We used a machine-learned model to estimate what the named method would give for every value below; these are not calculations or measurements. Some random noise has been added.

ML-predicted r2SCAN | the Re(0001)/rock salt-type NbN(001) interface after the addition of a sheet density of 1.1e15 H atoms per cm² (remark: not checked against measurements) | relaxed work of adhesion | 1.12 J/m²
Evaluating the work of separation (relaxed, with the impurity staying on whichever surface gives the lower energy) for RuAl(110) in contact with Mg-ended KMgF3(001) (cubic perovskite structure) across an interface containing Cl at a coverage of 0.44 ML (remark: not checked against measurements) with ML-predicted r2SCAN gives about 0.2 J/m2.
Applied to N-ended TaN(0001) (tungsten carbide structure) coated with Cu(111), with C at 5.8 atoms per nm² at the boundary (remark: not checked against measurements), ML-predicted r2SCAN gives the relaxed separation work as 2.50 J/m2.
The ML-predicted r2SCAN+rVV10 result for the film-substrate work of separation (including relaxation, with the impurity remaining on the surface where it is more stable) of NiAl(110)/FeB-type TiB(101) with B at 10.1 atoms per nm² between film and substrate (remark: this method has passed no lab check, and failed one on pairs that react) is 3.40 J/m2.
Entry for Mo(110) in contact with rock salt-type NaCl(110) across an interface containing B impurities at 3.0e14 cm⁻² (remark: not checked against measurements): ML-predicted r2SCAN interfacial work of separation = 0.3 J/m2.
According to ML-predicted r2SCAN+rVV10, the relaxed work of adhesion for the Al(111)-on-tugarinovite-type MoO2(010) interface carrying an amount of O equivalent to 1.38 ML (remark: this method has passed no lab check, and failed one on pairs that react) equals about 3.6 J/m2.
The ML-predicted r2SCAN+rVV10 data give the relaxed separation work for the W(110)/TiN(001) (rock salt structure) boundary decorated with 4.7 atoms/nm² of B (remark: this method has passed no lab check, and failed one on pairs that react) as about 3.1 J/m².
The ML-predicted r2SCAN+rVV10 data give the interfacial work of separation for Cu(001) on ζ-Fe2N-type Mo2C(111) with 8.2 atoms of N per square nanometre where the two meet (remark: this method has passed no lab check, and failed one on pairs that react) as about 2.3 J/m2.
Applied to a layer of Cr(110) on a substrate of TaC(110) (rock salt structure) with 2.4e14 Cl atoms per square centimetre sandwiched between them (remark: not checked against measurements), ML-predicted r2SCAN gives the work of separation (relaxed, with the impurity staying on whichever surface gives the lower energy) as 3.2 J/m2.
Method: ML-predicted r2SCAN; property: work of separation; structure: the Cr(110)/scheelite-type PbWO4(101) stack with H impurities at 1.2e15 cm⁻² between the layers (remark: not checked against measurements); value: 0.03 J/m².
